formula; symmetry; case; theory; surface energy per unit area [J m-2]
ordered K0.5Na0.5MgSi2O5F; C2/m, #12; (20-1) surface; ML-DFT-r2SCAN; 0.74
Mo2In2MnCl2F10; P212121, #19; (230) surface; ML-r²SCAN+U+rVV10; 0.37
CeY2Si2Te; Pmmn; (001) surface; ML-DFT-r2SCAN; 0.35
GeTiO3; R3c, #161; (11-20) surface; ML-DFT-r2SCAN; 0.68
GaWNb14; P4/mmm, #123; (112) surface; ML-DFT-r2SCAN; 2.33
Co3MnSi2; P-3m1, #164; (10-12) surface; ML-DFT-r2SCAN; 2.10
MoY3N5; P63mc, #186; (10-10) surface; ML-r²SCAN+D4; 1.37
Zn17ThY; R3m, #160; (10-17) surface; ML-DFT-r2SCAN; 1.24
Al3LaTe6; I422, #97; (100) surface; ML-r²SCAN+rVV10; 0.35
TaLaCa2O6; C2/m, #12; (11-1) surface; ML-DFT-r2SCAN; 1.00
Na2ZnI4; I-4; (001) surface; ML-DFT-r2SCAN; 0.10
Ga2Pt2Cs; C2/m, #12; (10-1) surface; ML-DFT-r2SCAN; 0.45
SnNi3Y8F32; C2/m, #12; (001) surface; ML-r²SCAN+U; 0.59
CsCuBr2; C2/c; (22-1) surface; ML-r²SCAN+rVV10; 0.21
Hg2ZrDy; Fm-3m, #225; (100) surface; ML-DFT-r2SCAN; 1.33
AuNi4Ca; P-6m2, #187; (10-11) surface; ML-DFT-r2SCAN; 1.59
Bi2Th; Pnma, #62; (001) surface; ML-r²SCAN+rVV10; 0.86
Ir7Ni7Zn3Zr2Y14; Amm2, #38; (100) surface; ML-DFT-r2SCAN; 1.26
CdC2O4; P21/c; (011) surface; ML-DFT-r2SCAN; 0.35
Hg4Te5Pd13S; P-3m1, #164; (10-12) surface; ML-RPBE; 0.32
Mg2RhNiSb2; I-42d; (101) surface; ML-r²SCAN+rVV10; 1.28
La2IrIn8; P4/mmm; (001) surface; ML-DFT-r2SCAN; 0.84
hafnium vanadate; Pca21, #29; (100) surface; ML-DFT-r2SCAN; 0.55
NiHoSi; Pnma, #62; (100) surface; ML-DFT-r2SCAN; 1.75